Estimates, from a fitted model

Columns: ML-estimated heat conductivity [W/mK]; ML-estimated Debye temperature [kelvin]; ML-estimated formation enthalpy [eV/atom]
calcium tin antimonide Ca₅Sn₂Sb₆: 1.26 235 -0.83
erbium palladium antimonide ErPdSb: 2.68 268 -1.19
europium lithium indium fluoride EuLi₂InF₈: 2.52 347 -3.39
SrCuBiSe₃F: 0.60 203 -1.34
NbGaS2: 8.2 298 -1.03
CsCl₀.₂Br₀.₈: 0.72 149 -2.14
Ga₃AsTe₃: 2.02 221 -0.49
Zn₃In₃Ga₇Ni₂Se₂₀: 1.34 226 -0.69
TaSe₁.₆₄Te₀.₃₆: 4.59 179 -0.82
Er2Ge2Te7: 0.81 172 -0.75
Sn₀.₈₂₄Ge₀.₂₀₆Te: 1.21 183 -0.30
K2Eu2In2Sn2S11: 1.32 217 -1.22
potassium silver sulfide KAg₃S₂: 0.470 190 -0.50
TeSPt: 4.42 221 -0.33
barium cobalt iridium oxide Ba₃CoIrO₆: 1.71 286 -2.23
TlHoS2: 1.33 210 -1.67
MgAl2GeO6: 7.5 755 -3.00
K7TaS6: 0.96 203 -1.42
tantalum nickel sulfide TaNi₂S₂: 10.0 273 -0.77
potassium lanthanum bismuth oxide K₂LaBiO₄: 1.34 272 -2.18
CdIn₂SiSe₆: 0.86 196 -0.65
beryllium cadmium hydride Be₂Cd₃H₁₀: 2.88 277 0.08
Ba₄ErB₃O₁₀: 1.57 336 -3.22
P4₁2₁2 Lu₂Ge₁.₂₅Ir₀.₇₅O₇: 3.47 386 -2.66
cesium calcium phosphide CsCaP: 1.51 198 -0.98
calcium gallium antimonide Ca₃GaSb₃ (P2₁/c): 1.48 247 -0.92
samarium nickel antimonide SmNiSb: 2.80 301 -0.98
I-42d ZnSnP0.58As1.42: 3.13 298 -0.27
Pmc2₁ KCuCS₃F: 0.98 226 -0.85
Tm0.9Hf0.1As: 4.75 289 -1.55
cesium chromium sulfide CsCrS₂: 1.57 249 -1.15
iron manganese oxide Fe₂.₆₀₃₆Mn₀.₂₂₆₄O₄ (Fd3̄m): 7.3 545 -1.72